# Surrogate-model predictions

At the ML-r2SCAN with HSE06 band edges level, interstitial O in In2AlO4 (C2/m) (remark: further charges may be stable) shows a transition level above valence band (0/-1) of 1.58 eV. According to ML-r2SCAN meta-GGA, LiPu2Hg3Bi2O12 (Cm) has a hole mass of 3.7 m_e. According to ML-r2SCAN meta-GGA, the Mo_W + W_Mo antisite pair in Ge₄Mo₃W₂S₁₀N₅ (Cm, #8) (charge: 0) has an energy to exchange two nearby atoms of -0.25 eV. According to ML-r2SCAN meta-GGA, the interface between largely disordered Ru₃Pb and a-HfO₂, with 7 interfacial O atoms per nm² (remark: a learned potential made the glass) has a unrelaxed work of separation of 2.24 J/m². At the ML-HSE06 hybrid DFT level, Sr₂Fe₂O₅ (Imma, #74) shows an electronic permittivity of 4.42. At the ML-r2SCAN meta-GGA level, Sc₂NiPt (C2/m, #12) shows a predicted band gap of 0.00 eV. At the ML-r2SCAN+rVV10 level, amorphous Sb23Ge8Se69 (remark: a learned potential made the glass) shows a formation energy of -0.13 eV/atom. According to ML-r2SCAN meta-GGA, Cs₂NaTlGe₄Te₆ (I4̄, #82) has a formation energy of -0.48 eV/atom.